Surrogate-model predictions

- HfO2 (space group Pca21), F on O's site next to Lu on Hf's site: ML-predicted DFT-HSE06 (remark: shallow levels aren't counted) donor level (+/0) above E_v 0.4 eV
- rutile SnO2 (space group P42/mnm), Ag on Sn's site next to interstitial Li: surrogate DFT-HSE06 (remark: shallow levels aren't counted) double donor level (2+/+) above E_v 0.02 eV
- α-quartz SiO₂, interstitial Sc diffusion, +3 charge state: ML-estimated DFT-HSE06 migration barrier 0.52 eV
- α-quartz GeO₂, In–Ti defect pair (InGe–TiGe): estimated DFT-HSE06 (remark: shallow levels aren't counted) donor level (+/0) above E_v 0.64 eV
- GaP, La–Sr defect pair (LaGa–SrGa): surrogate DFT-HSE06 (remark: shallow levels aren't counted) acceptor level (0/-) above E_v 0.32 eV
- Si, Au–Zn defect pair (AuSi–ZnSi): surrogate DFT-HSE06 pairing energy (energy released on pairing) for (Au_{Si}-Zn_{Si})⁰ from Au_{Si}⁰ + Zn_{Si}⁰ 1.68 eV
- monoclinic ordered Hf₀.₅Zr₀.₅O₂ (space group #7), vacancy–Co defect pair (V_{Hf}–Coᵢ), an ordered alloy: surrogate DFT-HSE06 (remark: shallow levels aren't counted) triple acceptor level (2-/3-) above E_v 3.92 eV
- 4H-SiC, In–vacancy defect pair (InC–VC): ML-predicted DFT-HSE06 pairing energy (energy released on pairing) for neutral pair from neutral constituents 2.89 eV